# Approximate values from a learned model for real and hypothetical materials (not first-principles results)

Q: What does ML-r²SCAN give for TiGe3O8 (P-1)?
A: The zero-point vibrational energy (ZPVE) is 81 meV per atom.

Task: estimate the ML-r²SCAN result for monoclinic ScSbF8 (C2/m, #12).
Answer: zero-point vibrational energy (ZPVE) 56.9 meV per atom

Q: What does ML-r²SCAN give for monoclinic LaNi2Ge2 (Pm, #6)?
A: The zero-point vibrational energy (ZPVE) is 28.3 meV per atom.

Task: estimate the ML-r²SCAN+U result for orthorhombic Ca4Nb2O9 (Pbcn, #60).
Answer: zero-point vibrational energy (ZPVE) 62.9 meV per atom

Task: estimate the ML-r²SCAN result for trigonal Pt3Te8 (P-3m1, #164).
Answer: zero-point vibrational energy (ZPVE) 20.6 meV per atom

Q: What does ML-r²SCAN give for sodalite-type Sr4Al6O12Se?
A: The zero-point vibrational energy (ZPVE) is 75 meV per atom.

Task: estimate the ML-r²SCAN result for tetragonal PdPt4Rh (I4/mmm, #139).
Answer: zero-point vibrational energy (ZPVE) 24.0 meV per atom

Task: estimate the ML-r²SCAN+rVV10 result for rhombohedral Ir2Se3 (iridium sesquiselenide) (R-3c, #167).
Answer: zero-point vibrational energy (ZPVE) 34.4 meV per atom

Task: estimate the ML-r²SCAN+rVV10 result for orthorhombic BaGaSb (Pnma, #62).
Answer: zero-point vibrational energy (ZPVE) 19.0 meV per atom

Task: estimate the ML-r²SCAN+U result for triclinic MgHfV2O6 (P1, #1).
Answer: zero-point vibrational energy (ZPVE) 69.8 meV per atom

Task: estimate the ML-r²SCAN result for orthorhombic Zr3PtC (Pnma, #62).
Answer: zero-point vibrational energy (ZPVE) 41.0 meV per atom

Task: estimate the ML-r²SCAN+rVV10 result for NiPd6Se4 (P21).
Answer: zero-point vibrational energy (ZPVE) 26.6 meV per atom

Task: estimate the ML-r²SCAN+U result for Cs3MoF8 (I-42m).
Answer: zero-point vibrational energy (ZPVE) 40.2 meV per atom

Task: estimate the ML-r²SCAN+rVV10 result for tetragonal ZnIn2GeAs4 (I-42m, #121).
Answer: zero-point vibrational energy (ZPVE) 29.6 meV per atom

Task: estimate the ML-r²SCAN result for hexagonal Cr4Si7 (P63/mcm, #193).
Answer: zero-point vibrational energy (ZPVE) 60.4 meV per atom

Task: estimate the ML-r²SCAN+rVV10 result for monoclinic Dy3Al3BC2 (Cm, #8).
Answer: zero-point vibrational energy (ZPVE) 55.5 meV per atom

Task: estimate the ML-r²SCAN result for orthorhombic SrZnO2 (strontium zincate) (Pnma, #62).
Answer: zero-point vibrational energy (ZPVE) 50.3 meV per atom

Task: estimate the ML-r²SCAN result for orthorhombic ScCoGe (Pnma, #62).
Answer: zero-point vibrational energy (ZPVE) 36.8 meV per atom

Q: What does ML-r²SCAN+rVV10 give for monoclinic BeGa4PbS8 (C2/c, #15)?
A: The zero-point vibrational energy (ZPVE) is 43.8 meV per atom.

Q: What does ML-r²SCAN+rVV10 give for monoclinic ordered Al0.3In0.4Ga0.3Sb (C2/c, #15)?
A: The zero-point vibrational energy (ZPVE) is 27.1 meV per atom.

Task: estimate the ML-r²SCAN result for monoclinic La3CuO6 (P2/m, #10).
Answer: zero-point vibrational energy (ZPVE) 54.4 meV per atom

Task: estimate the ML-r²SCAN result for cubic Sm3NiN (Pm-3m, #221).
Answer: zero-point vibrational energy (ZPVE) 27.6 meV per atom

Task: estimate the ML-r²SCAN+rVV10 result for monoclinic Rb6MnS4 (P21, #4).
Answer: zero-point vibrational energy (ZPVE) 22.1 meV per atom

Task: estimate the ML-r²SCAN+U result for monoclinic SrCaFeF7 (P2/c, #13).
Answer: zero-point vibrational energy (ZPVE) 48.3 meV per atom